Machine-learning estimates for materials that may not exist.

compound  symmetry  system  theory  remark  result
CaYCuTeSe2  Cmcm  La_Ca defect  ML-r2SCAN+rVV10 with HSE06 band edges  further charges may be stable  (+/0) level relative to the valence band maximum 1.37 eV
MoAl5/Si(110), with B segregated at the interface  -  -  ML-r2SCAN with HSE06 band edges  this method failed a lab check  barrier height ΦBn 0.63 eV
Ba21Bi6As3S4O2  I4/mmm  -  ML-r2SCAN+rVV10  -  modulus of rigidity 20.1 GPa
Mg2CuO3  Immm  neutral Va_Cu defect, Cu-rich  ML-DFT-r2SCAN  -  energy of formation 1.87 eV
Be9Al5AgAs12Se11  Cc  -  ML-DFT-HSE06  -  predicted energy gap 1.33 eV
Ba8Ti5Sn9O36  P-1  -  ML-r2SCANh  -  high-frequency dielectric constant 4.10
V(110)/ScGe2(010) stack, fit 2  -  -  ML-r2SCAN+rVV10  this method failed a lab check  work of separation 4.75 J m-2
glassy (TiO2)0.817(La2O3)0.183  -  -  ML-r2SCAN+rVV10  a learned potential made the glass  density (d) 4.83 g/cm^3
solid solution of nitrogen in palladium at a temperature of 650 K  -  -  ML-DFT-r2SCAN  -  free energy of grain boundary segregation -0.35 eV
Ti4PbC3  P63/mmc  -  ML-DFT-r2SCAN  without LO-TO splitting  highest phonon wavenumber at q = 0 (without LO–TO splitting) 674 1/cm
LiYF4(112) covered by Pb(111)  -  -  ML-r2SCAN+rVV10  this method failed a lab check  work of separation 0.26 J m-2
Cu3Au(111) on SnO2(110) (rutile structure)  -  -  ML-r2SCAN+rVV10  this method failed a lab check  work of separation 1.48 J m-2